Task: estimate the ML-r2SCAN result for a MoRh electrode on a-SiO$_{2}$ (remark: a learned potential made the glass).
Answer: unrelaxed work of separation 1.1 J/m²

Q: What does ML-HSE06 on a learned potential's paths give for lithium diffusion via vacancies in Li$_{8}$P$_{2}$Se [No. 71] (ion charge: 2, path: the easiest)?
A: The migration barrier is 0.3 eV.

Q: What does ML-r2SCAN+rVV10 give for SrYAuTe3 [P21/m]?
A: The hole mass is 0.5 m_e.

Q: What does ML-r2SCAN+rVV10 with HSE06 band edges give for hexagonal YSi$_{2}$(10-10) on top of cubic LaAlO$_{3}$(110) (remark: this method failed a lab check)?
A: The electron barrier is 0.8 eV.

Q: What does ML-r2SCAN+rVV10 give for the (100) surface plane of aluminum oxyhydroxide (AlO(OH)) [No. 62]?
A: The surface energy is 0.9 J/m2.

Task: estimate the ML-r2SCAN result for W$_{7}$N$_{8}$ [No. 65].
Answer: estimated band gap 0.0 eV

Task: estimate the ML model of a dielectric-dependent hybrid + SOC result for β-Al$_{0.5}$In$_{0.25}$Ga$_{1.25}$O$_{3}$/β-(Al$_{0.625}$Ga$_{0.375}$)$_{2}$O$_{3}$ on β-Ga$_{2}$O$_{3}$(001) (remark: this method failed a lab check).
Answer: electron barrier from the first layer into the second 0.9 eV

Task: estimate the ML-r2SCAN result for a dilute Te solute in W [Pm-3n].
Answer: heat of solution from its element 3.0 eV

Q: What does ML-HSE06 give for a hydrogen-site vacancy (VH) in Rb$_{3}$ZnH$_{5}$ [No. 140] (remark: further charges may be stable)?
A: The transition level above valence band (+1/0) is 2.7 eV.

Q: What does ML-DD-RSH-CAM give for interstitial H in BaWO4 [P21/c] (remark: further charges may be stable)?
A: The transition level above valence band (0/-1) is 5.7 eV.

Task: estimate the ML-r2SCAN result for Pd alloyed with Ca (T = 550 K).
Answer: free energy of segregation to grain boundaries -0.6 eV

Task: estimate the ML-r2SCAN+rVV10 result for amorphous Co51P38Al11 oxide (remark: a learned potential made the glass).
Answer: Young's modulus 70 GPa

Task: estimate the ML-r2SCAN+rVV10 result for Nb$_{2}$O$_{5}$(100) (B-type pentoxide type) covered by Ni(111) (remark: this method failed a lab check).
Answer: work of separation 1.3 J/m²

Q: What does ML-r2SCAN+rVV10 give for 1L PtTe$_{2}$ in contact with Au(110)?
A: The unrelaxed work of separation is 1.1 J/m².

Task: estimate the ML-r2SCAN+rVV10 with HSE06 band edges result for Pu2C3-type Y$_{2}$C$_{3}$(110) on top of orthorhombic YCuS$_{2}$(101), fit 4 (remark: this method failed a lab check).
Answer: electron barrier 0.5 eV

Q: What does ML-HSE06 give for silver gallium telluride (AgGaTe$_{2}$) [No. 31]?
A: The estimated band gap is 0.1 eV.